* Al4Zn5S11 (P1), point defect S(i): ML-r2SCAN+rVV10 with HSE06 band edges (remark: further charges may be stable) charge-state transition level (0/+1) referenced to the VBM 0.83 eV
* scheelite calcium chromate, point defect Ca(Cr): ML-r2SCAN with HSE06 band edges (remark: further charges may be stable) charge-state transition level (0/+1) referenced to the VBM 1.74 eV
* ZnPtTiMg (F-43m), point defect Sb(Pt): ML-HSE06 (remark: further charges may be stable) charge-state transition level (0/+1) referenced to the VBM 0.94 eV
* Ge3ZnO4 (P-43m), point defect Va(O): ML-DD-RSH-CAM (remark: further charges may be stable) charge-state transition level (0/+1) referenced to the VBM 1.43 eV
* AsSe2 (C2), point defect F(Se): ML-HSE06 (remark: further charges may be stable) charge-state transition level (0/+1) referenced to the VBM 1.01 eV
* SnTiO4 (Cm), point defect Sb(Sn): ML-HSE06 (remark: further charges may be stable) charge-state transition level (0/+1) referenced to the VBM 3.13 eV
* ordered Zn0.5Cd0.5S (Pmn21), point defect H(i): ML-HSE06 (remark: further charges may be stable) charge-state transition level (0/+1) referenced to the VBM 2.19 eV
* yttrium scandate (R3c), point defect Sr(Sc): ML-r2SCAN with HSE06 band edges (remark: further charges may be stable) charge-state transition level (0/+1) referenced to the VBM 0.69 eV
* NaFe5O8 (P-3c1), Ca on Na's site: ML-HSE06 (remark: further charges may be stable) charge-state transition level (0/+1) referenced to the VBM 2.92 eV
* ZnY2S4 (Pnma), point defect Ga(Zn): ML-HSE06 (remark: further charges may be stable) charge-state transition level (0/+1) referenced to the VBM 3.14 eV
* copper tantalum telluride (P-43m), point defect W(Ta): ML-DD-RSH-CAM (remark: further charges may be stable) charge-state transition level (0/+1) referenced to the VBM 1.02 eV
* CdCuAgSiS4 (I-4), point defect Al(Cd): ML-HSE06 (remark: further charges may be stable) charge-state transition level (0/+1) referenced to the VBM 2.06 eV